Machine-learning estimates for possibly hypothetical materials.

At the ML-HSE06 level, Ge12Sb38Te17S33 glass (at.%) (remark: a learned potential made the glass) shows a predicted bandgap energy with band tails omitted of 1.62 eV.
According to ML-HSE06, amorphous As22Se78 (remark: a learned potential made the glass) has a predicted bandgap energy with band tails omitted of 2.16 eV.
At the ML-HSE06 level, amorphous Sb62Al38 oxide (remark: a learned potential made the glass) shows a predicted bandgap with tail states of 3.77 eV.
According to ML-r²SCAN, (SiO2)0.78(Y2O3)0.11(Al2O3)0.11 glass (remark: a learned potential made the glass) has a predicted bandgap with tail states of 4.71 eV.